Surrogate-model predictions

We ran ML-predicted r2SCAN+rVV10 on Pm-3m LaPd3(110) on F-43m NdPdBi(110) (remark: this method failed a lab check: work of separation) and found that its ideal work of separation is 2.42 J m⁻². We ran ML-predicted r2SCAN+rVV10 on P63/mmc AuSn(0001) on Fm-3m TiN(100) and found that its ideal work of separation is 1.26 J m⁻².